Estimated by a model fitted to DFT

diamond cubic silicon in Fd-3m, no. 227, F_i–Cl_i by ML-predicted HSE06 -> binding energy (positive if they attract) (Cl_i(+1) + F_i(-1) → Cl_i–F_i(0)) 1.34 eV